Estimated by a model fitted to DFT

HfZrO4 in Pc, As migration by the interstitial mechanism, ordered ferroelectric, charge +3 / ML-r²SCAN / migration barrier: 1.93 eV
silicon, W–vacancy pair moving on the Si sublattice, -2 charge state / surrogate r²SCAN / migration barrier: 2.03 eV